Approximate values from a learned model for possibly hypothetical materials (not first-principles results):

Pd(110)/ML BiOBr junction | ML-r2SCAN+rVV10 | unrelaxed W_sep 0.84 J/m²
Au5Pd25Te8 (space group I4/m), (231) surface | ML-DFT-r2SCAN | surface formation energy 0.88 J/m²